Machine-learning estimates, not calculations

{"formula": "hexagonal Hf(10-10) with a cubic Laves phase MgCu2(100) overlayer", "xc": "ML-r²SCAN+rVV10", "work of separation [J m⁻²]": 3.47}
{"formula": "orthorhombic YGe3(001) with a hexagonal PdTe(0001) overlayer", "xc": "ML-r²SCAN+rVV10", "work of separation [J m⁻²]": 2.55}
{"formula": "trigonal BaMg2Bi2(0001) with a tetragonal MoO2(100) overlayer", "xc": "ML-r²SCAN+rVV10", "remark": "this method failed a lab check: work of separation", "work of separation [J m⁻²]": 0.95}
{"formula": "body-centered cubic Ag3PO4(100) with a cubic BaZrO3(100) overlayer", "xc": "ML-r²SCAN+rVV10", "work of separation [J m⁻²]": 1.63}
{"formula": "P4/nmm SnO(001) on I-42m Cu2ZnSiTe4(001)", "xc": "ML-r²SCAN+rVV10", "work of separation [J m⁻²]": 0.4}
{"formula": "Cu3Au(111) on HfSi(111) (FeB structure)", "xc": "ML-r²SCAN+rVV10", "remark": "this method has passed no lab check, and failed one on pairs that react", "work of separation [J m⁻²]": 2.82}
{"formula": "hexagonal InN(10-10) with a D03 Fe3Si(111) overlayer", "xc": "ML-r²SCAN+rVV10", "remark": "this method failed a lab check: work of separation", "work of separation [J m⁻²]": 3.41}
{"formula": "body-centered cubic Nb(110) with a cubic MgAu(111) overlayer", "xc": "ML-r²SCAN+rVV10", "work of separation [J m⁻²]": 2.93}
{"formula": "rhombohedral Ba2PCl(10-14) with a β-Li3Sb(100) overlayer", "xc": "ML-r²SCAN+rVV10", "work of separation [J m⁻²]": 0.96}
{"formula": "hexagonal Nb2GaC(0001) with a hexagonal BaAg5(0001) overlayer", "xc": "ML-r²SCAN+rVV10", "work of separation [J m⁻²]": 3}
{"formula": "I4/mcm W5Si3(100) on Pm-3m HoRh(110)", "xc": "ML-r²SCAN+rVV10", "work of separation [J m⁻²]": 2.91}
{"formula": "Cu(001) on LiGaO2(100) (β-NaFeO2 structure)", "xc": "ML-r²SCAN+rVV10", "remark": "this method failed a lab check: a work of adhesion's change between two substrates", "work of separation [J m⁻²]": 1.76}
{"formula": "hexagonal LaGa2(10-11) with a hexagonal HfB2(0001) overlayer", "xc": "ML-r²SCAN+rVV10", "work of separation [J m⁻²]": 3.24}
{"formula": "I4/mmm VNi3(001) on Fm-3m MgO(100)", "xc": "ML-r²SCAN+rVV10", "remark": "this method failed a lab check: work of separation", "work of separation [J m⁻²]": 1.07}
{"formula": "orthorhombic MoGe2(001) with an orthorhombic Pt2Ge3(100) overlayer", "xc": "ML-r²SCAN+rVV10", "work of separation [J m⁻²]": 3.64}
{"formula": "trigonal Ti3O(0001) with a hexagonal SrPd5(0001) overlayer", "xc": "ML-r²SCAN+rVV10", "work of separation [J m⁻²]": 5.83}
{"formula": "tetragonal ZnSnP2(100) with a cubic Co2MnSi(110) overlayer", "xc": "ML-r²SCAN+rVV10", "remark": "this method failed a lab check: work of separation", "work of separation [J m⁻²]": 2.03}
{"formula": "Fm-3m KF(100) on P4/nmm WO3(001)", "xc": "ML-r²SCAN+rVV10", "work of separation [J m⁻²]": 0.14}
{"formula": "hexagonal Pt2Ge(10-10) with a face-centered cubic Ag(110) overlayer", "xc": "ML-r²SCAN+rVV10", "work of separation [J m⁻²]": 2.39}
{"formula": "Pbcn W2C(101) on I41/amd ThSiO4(100)", "xc": "ML-r²SCAN+rVV10", "remark": "this method failed a lab check: work of separation", "work of separation [J m⁻²]": 1.69}
{"formula": "C2/m TiO(20-1) on F-43m AlP(110)", "xc": "ML-r²SCAN+rVV10", "remark": "this method failed a lab check: work of separation", "work of separation [J m⁻²]": 1.27}
{"formula": "SnO(001)/Al3Sc(111) interface", "xc": "ML-r²SCAN+rVV10", "remark": "this method failed a lab check: a work of adhesion's change between two substrates", "work of separation [J m⁻²]": 0.75}
{"formula": "P-4m2 Si3Ge(210) [diamond structure (310)] on P4/nmm AgLaOS(001)", "xc": "ML-r²SCAN+rVV10", "work of separation [J m⁻²]": 1.65}
{"formula": "Pm-3m YPd3(100) on Pm-3m ScAl3(100)", "xc": "ML-r²SCAN+rVV10", "work of separation [J m⁻²]": 5.15}